- Na<sub>2</sub>S (disodium sulfide) [Fm-3m], As<sub>S</sub> center, growth conditions giving the lowest defect formation energy: ML-r2SCAN with HSE06 band edges (remark: further charges may be stable) formation energy E<sub>f</sub> of the defect with charge +1 for a Fermi level at the top of the valence band 0.1 eV
- Mg2O(CN2) [R-3m], interstitial Li, in the growth that favours it most: ML-r2SCAN with HSE06 band edges (remark: further charges may be stable) formation energy E<sub>f</sub> of the defect with charge +1 for a Fermi level at the top of the valence band -1.4 eV
- TiNa<sub>8</sub>Sb<sub>4</sub> [Fd-3m], Sr<sub>Ti</sub> center, growth conditions giving the lowest defect formation energy: ML-r2SCAN+rVV10 with HSE06 band edges (remark: further charges may be stable) formation energy E<sub>f</sub> of the defect with charge +1 for a Fermi level at the top of the valence band 1.7 eV
- MgAg<sub>6</sub>S<sub>4</sub> [P4<sub>2</sub>/nmc], V<sub>Mg</sub> center, growth conditions giving the lowest defect formation energy: ML-r2SCAN+rVV10 with HSE06 band edges (remark: further charges may be stable) formation energy E<sub>f</sub> of the defect with charge +1 for a Fermi level at the top of the valence band 1.6 eV
- SrSeO<sub>3</sub> (strontium selenite) [P2<sub>1</sub>/m], F<sub>O</sub> center, growth conditions giving the lowest defect formation energy: ML-r2SCAN with HSE06 band edges (remark: further charges may be stable) formation energy E<sub>f</sub> of the defect with charge +1 for a Fermi level at the top of the valence band -1.1 eV
- Ba2Si3O8 [P21/c], N on O's site, in the growth that favours it most: ML-r2SCAN with HSE06 band edges (remark: further charges may be stable) formation energy E<sub>f</sub> of the defect with charge +1 for a Fermi level at the top of the valence band 2.4 eV
- ScAlO3 [Pnma], Zr on Sc's site, in the growth that favours it most: ML-r2SCAN with HSE06 band edges (remark: further charges may be stable) formation energy E<sub>f</sub> of the defect with charge +1 for a Fermi level at the top of the valence band -4.0 eV
- stannite SnCdAg<sub>2</sub>S<sub>4</sub>, La<sub>Ag</sub> center, growth conditions giving the lowest defect formation energy: ML-r2SCAN+rVV10 with HSE06 band edges (remark: further charges may be stable) formation energy E<sub>f</sub> of the defect with charge +1 for a Fermi level at the top of the valence band 1.7 eV
- palmierite (potassium lead sulfate), H<sub>i</sub> center, growth conditions giving the lowest defect formation energy: ML-r2SCAN with HSE06 band edges (remark: further charges may be stable) formation energy E<sub>f</sub> of the defect with charge +1 for a Fermi level at the top of the valence band -1.7 eV
- K2Au2AlS4 [P-1], Au on K's site, in the growth that favours it most: ML-r2SCAN+rVV10 with HSE06 band edges (remark: further charges may be stable) formation energy E<sub>f</sub> of the defect with charge +1 for a Fermi level at the top of the valence band 0.7 eV
- Ba4Hf3O10 [I4/mmm], As on O's site, in the growth that favours it most: ML-r2SCAN with HSE06 band edges (remark: further charges may be stable) formation energy E<sub>f</sub> of the defect with charge +1 for a Fermi level at the top of the valence band 0.7 eV
- ScVO<sub>4</sub> (scandium vanadate) [I4<sub>1</sub>/a], Co<sub>V</sub> center, growth conditions giving the lowest defect formation energy: ML-r2SCAN with HSE06 band edges (remark: further charges may be stable) formation energy E<sub>f</sub> of the defect with charge +1 for a Fermi level at the top of the valence band 1.5 eV
- TaCoSr<sub>2</sub>O<sub>6</sub> [Fm-3m], H<sub>i</sub> center, growth conditions giving the lowest defect formation energy: ML-r2SCAN with HSE06 band edges (remark: further charges may be stable) formation energy E<sub>f</sub> of the defect with charge +1 for a Fermi level at the top of the valence band -1.0 eV
- spinel magnesium scandium sulfide, V<sub>Mg</sub> center, growth conditions giving the lowest defect formation energy: ML-r2SCAN with HSE06 band edges (remark: further charges may be stable) formation energy E<sub>f</sub> of the defect with charge +1 for a Fermi level at the top of the valence band 2.1 eV
- SnBeCu<sub>2</sub>Se<sub>4</sub> [I-42m], V<sub>Sn</sub> center, growth conditions giving the lowest defect formation energy: ML-r2SCAN with HSE06 band edges (remark: further charges may be stable) formation energy E<sub>f</sub> of the defect with charge +1 for a Fermi level at the top of the valence band 2.8 eV
- BaY2O4 [Cmcm], Ta on Y's site, in the growth that favours it most: ML-r2SCAN with HSE06 band edges (remark: further charges may be stable) formation energy E<sub>f</sub> of the defect with charge +1 for a Fermi level at the top of the valence band -2.1 eV
- Nb<sub>2</sub>Se<sub>9</sub> [P-1], N<sub>Se</sub> center, growth conditions giving the lowest defect formation energy: ML-r2SCAN+rVV10 with HSE06 band edges (remark: further charges may be stable) formation energy E<sub>f</sub> of the defect with charge +1 for a Fermi level at the top of the valence band 2.5 eV
- In<sub>2</sub>Ba<sub>3</sub>P<sub>4</sub> [C2/c], Cr<sub>In</sub> center, growth conditions giving the lowest defect formation energy: ML-r2SCAN+rVV10 with HSE06 band edges (remark: further charges may be stable) formation energy E<sub>f</sub> of the defect with charge +1 for a Fermi level at the top of the valence band 0.2 eV
- Cd<sub>2</sub>HgMgS<sub>4</sub> [I-42m], V<sub>Cd</sub> center, growth conditions giving the lowest defect formation energy: ML-r2SCAN+rVV10 with HSE06 band edges (remark: further charges may be stable) formation energy E<sub>f</sub> of the defect with charge +1 for a Fermi level at the top of the valence band 1.8 eV
- BaAs3 [P-421m], O on As's site, in the growth that favours it most: ML-r2SCAN+rVV10 with HSE06 band edges (remark: further charges may be stable) formation energy E<sub>f</sub> of the defect with charge +1 for a Fermi level at the top of the valence band 1.7 eV
- Be<sub>2</sub>GeO<sub>4</sub> [Cmc2<sub>1</sub>], H<sub>i</sub> center, growth conditions giving the lowest defect formation energy: ML-r2SCAN with HSE06 band edges (remark: further charges may be stable) formation energy E<sub>f</sub> of the defect with charge +1 for a Fermi level at the top of the valence band -2.0 eV
- La3YO6 [R-3], Cl on O's site, in the growth that favours it most: ML-r2SCAN with HSE06 band edges (remark: further charges may be stable) formation energy E<sub>f</sub> of the defect with charge +1 for a Fermi level at the top of the valence band -3.0 eV
- Au<sub>3</sub>Y<sub>3</sub>Sb<sub>4</sub> [I-43d], Ba<sub>Au</sub> center, growth conditions giving the lowest defect formation energy: ML-r2SCAN with HSE06 band edges (remark: further charges may be stable) formation energy E<sub>f</sub> of the defect with charge +1 for a Fermi level at the top of the valence band 5.8 eV
- Cu2WO4 [P-1], interstitial H, in the growth that favours it most: ML-r2SCAN with HSE06 band edges (remark: further charges may be stable) formation energy E<sub>f</sub> of the defect with charge +1 for a Fermi level at the top of the valence band 0.1 eV
- Na2Mo4O13 [P-1], Mo on Na's site, in the growth that favours it most: ML-r2SCAN with HSE06 band edges (remark: further charges may be stable) formation energy E<sub>f</sub> of the defect with charge +1 for a Fermi level at the top of the valence band 0.0 eV
- ZnSr<sub>2</sub>O<sub>3</sub> [Pnma], F<sub>O</sub> center, growth conditions giving the lowest defect formation energy: ML-r2SCAN with HSE06 band edges (remark: further charges may be stable) formation energy E<sub>f</sub> of the defect with charge +1 for a Fermi level at the top of the valence band -1.9 eV
- CdMgTe<sub>2</sub> [Pmc2<sub>1</sub>], F<sub>Te</sub> center, growth conditions giving the lowest defect formation energy: ML-r2SCAN+rVV10 with HSE06 band edges (remark: further charges may be stable) formation energy E<sub>f</sub> of the defect with charge +1 for a Fermi level at the top of the valence band 0.5 eV
- InGeSe [R-3m], H<sub>i</sub> center, growth conditions giving the lowest defect formation energy: ML-r2SCAN+rVV10 with HSE06 band edges (remark: further charges may be stable) formation energy E<sub>f</sub> of the defect with charge +1 for a Fermi level at the top of the valence band 1.3 eV
- Sn<sub>2</sub>Ca<sub>3</sub>O<sub>7</sub> [Cmc2<sub>1</sub>], F<sub>O</sub> center, growth conditions giving the lowest defect formation energy: ML-r2SCAN with HSE06 band edges (remark: further charges may be stable) formation energy E<sub>f</sub> of the defect with charge +1 for a Fermi level at the top of the valence band -2.6 eV
- TaScBa<sub>2</sub>O<sub>6</sub> [Fm-3m], F<sub>O</sub> center, growth conditions giving the lowest defect formation energy: ML-r2SCAN with HSE06 band edges (remark: further charges may be stable) formation energy E<sub>f</sub> of the defect with charge +1 for a Fermi level at the top of the valence band -3.4 eV
- ZnYAsO [R-3m], As<sub>O</sub> center, growth conditions giving the lowest defect formation energy: ML-r2SCAN with HSE06 band edges (remark: further charges may be stable) formation energy E<sub>f</sub> of the defect with charge +1 for a Fermi level at the top of the valence band 3.6 eV
- GeSiS3 [P21/c], Al on Ge's site, in the growth that favours it most: ML-r2SCAN+rVV10 with HSE06 band edges (remark: further charges may be stable) formation energy E<sub>f</sub> of the defect with charge +1 for a Fermi level at the top of the valence band 0.2 eV